Properties predicted by machine learning for known or invented materials (not simulated directly).

[ML-r²SCAN] Ti4Si [P2/m]: net magnetic moment μ = 0.000 μB per atom